Surrogate-model predictions

| compound | symmetry | case | theory | kinetic barrier to long-range diffusion [eV] |
|---|---|---|---|---|
| ZrO2 | P21/c | vacancy-mediated Lu diffusion, monoclinic, on Zr's site, paired with a vacancy of Zr, charge -5 | surrogate r2SCAN | 2.6 |